Estimates only: a machine-learned model predicted what each named method would give, and no value below is a calculation or measurement. Some random noise has been added.

What does ML-predicted HSE06 give for the E_bind for neutral pair from neutral constituents (energy released on pairing) of the complex formed by a boron-on-germanium substitution and a tin-on-silicon substitution in zinc-blende Si0.5Ge0.5 (compositionally ordered alloy)? about 0.62 eV.
With ML-predicted HSE06, the interstitial-to-cluster binding energy for the defect in germanium made by adding the C interstitial to the vacancy-dopant cluster Zn4V (remark: all defects neutral) is about 2.4 eV.
The ML-predicted HSE06 functional places the E_bind (positive = bound) for neutral defects for a Ta–Ta defect pair (Ta_i–Ta_i) in Ga1 Sb1 at 1.4 eV.
When one Co atom in an interstitial position at the interface that Si(111) forms with Rh (remark: an idealized interface) is treated with ML-predicted r²SCAN, the dopant segregation energy (best interface site relative to the semiconductor interior, negative if the interface is preferred) is -1.64 eV.
[ML-predicted HSE06] The E_bind (energy released on pairing) for neutral defects for Fe_i-Ta_Zr in ordered Hf0.5Zr0.5O2 (Pc, an ordered alloy) is about 0.40 eV.
[ML-predicted r²SCAN] The film-substrate work of separation (including relaxation, with the impurity remaining on the surface where it is more stable) for Au(111) on Pd-terminated PdCoO2(0001) with 2.1 Ti atoms per square nanometre between them (remark: not checked against measurements) is 2.72 J/m².
The solute segregation energy (energy with the dopant at its preferred interface site less that with it in the semiconductor) obtained with ML-predicted r²SCAN for interstitial Cu located at the Ge(001)/Ca5Ge3 (relaxed from COD 1525750) boundary (remark: an idealized interface) is -1.3 eV.
System: a S-on-As substitution neighboring a Si-on-As substitution in gallium arsenide GaAs; functional: ML-predicted HSE06; binding energy (positive if they attract) (between neutral defects): 1.4 eV.
ML-predicted HSE06 binding energy (positive if they attract) (between neutral defects) for Bi on O's site next to Pt on Al's site in theta-Al2O3 (C2/m): 1.8 eV.
